tetragonal BaGeN2 (I-42d), (101) face, from the bulk band edges by ML-DFT-r2SCAN → ionization potential (IP) 2.43 eV
monoclinic Tl4Zn3O9 (C2/m) by ML-DFT-HSE06 → predicted E_gap 0.78 eV
orthorhombic Cs6Rb4CeThF18 (Cmc2_1) by ML-DFT-r2SCAN → predicted E_gap 2.16 eV
rhombohedral Sn15PtO32 (R-3m), (02-21) face by ML-DFT-r2SCAN → ionization potential (IP) 6.73 eV
orthorhombic MgP2 (Cmc2_1), (100) face by ML-DFT-r2SCAN → γ_surf 0.60 J/m²
Er5Se4F7 (Aea2) by ML-DFT-r2SCAN → electron band mass 0.69 m_e
triclinic C6H7N2NaO6 (P-1), (010) face, from the bulk band edges by ML-DFT-r2SCAN → ionization potential (IP) 6.26 eV
Ba3CaMn9Al4Pt2 (I4/mcm) by ML-DFT-r2SCAN → elastic shear modulus 28.3 GPa
VAuAl2S4 (P-6m2) by ML-DFT-r2SCAN → electron band mass 1.01 m_e
Eu3InP3 (Pnma) by ML-r²SCAN+rVV10 → compression modulus 51.8 GPa
lanthanum scandate–SrZr0.5Ti0.5O3 heterointerface on BiLuO3(001) by an ML model of a dielectric-dependent hybrid+SOC (remark: this method failed a lab check) → ΔE_v (LaScO3 relative to SrZr0.5Ti0.5O3) 0.10 eV
amorphous Al30Mg28Si27Zr15 oxynitride with 65% N by ML-r²SCAN+rVV10 (remark: a learned potential made the glass) → density (d) 3.47 g cm⁻³